formula	symmetry	functional	resistivity times mean free path [×10⁻¹⁶ Ω m²]
RhCuPd	I4mm	ML-r2SCAN	7.7
LaPt4NiIn2	R-3m	ML-r2SCAN	16.4
triclinic Ca13Pt2	P-1	ML-r2SCAN	26.8
rhombohedral BaAgZn2	R3m	ML-r2SCAN	15.0